Machine-learning estimates, not calculations

ferroelectric orthorhombic HfO2, nearest-neighbor pair of substitutional La on the Hf sublattice and a F_O substitution; ML-HSE06 (remark: shallow levels aren't counted); +2/+1 thermodynamic level (from VBM): 0.42 eV
ZrO2, As(O) diffusing via V(O) in charge state +1, monoclinic; estimated r2SCAN; migration barrier: 2.56 eV